Estimates, from a fitted model

Columns: ML-estimated lattice thermal conductivity [W/(m K)]; ML-estimated atomic volume [Å³ per atom]
As2TeV (Im-3) is 4.69 20
Yb0.2Eu0.8CuSb is 2.02 24
Nd2Fe3CoS7 is 2.42 19.1
Bi0.19Sb1.81Te3 is 1.02 32
Sr3LiRh2O9 (P63/mmc) is 2.31 12.5
Gd8Ta7O22 is 6.4 12.8
CsTbSe2 is 2.02 32
Cu3SnP7 is 3.94 17.9